formula; space group; system; functional; remark; result
amorphous La49Ti42Lu9 oxide; -; -; ML-r2SCAN; a learned potential made the glass; static relative permittivity εr 23.2
(010)-oriented Er5Sb2 surface; C2/c, monoclinic; -; ML-RPBE; -; Ead of O using RPBE -3.62 eV
Sr2Ga3SiO8; P21212; O vacancy, in the growth that favours it most; ML-r2SCAN with HSE06 band edges; further charges may be stable; E_form (EF at midgap) 0.88 eV
LaCuGeO; P4/nmm, tetragonal; -; ML-r2SCAN; -; ħω_p 4.10 eV